| compound | symmetry | system | theory | remark | result |
|---|---|---|---|---|---|
| orthorhombic SrB<sub>2</sub>O<sub>4</sub> | Pbcn, No. 60 | La-for-Sr substitution (La<sub>Sr</sub>) | ML-r2SCAN with HSE06 band edges | further charges may be stable | (+/0) defect level above the top of the valence band 5.67 eV |
| cubic SrNi<sub>3</sub>Ti<sub>4</sub>O<sub>12</sub> | Im-3, No. 204 | - | ML-r2SCAN+U | - | B<sub>0</sub> 224 GPa |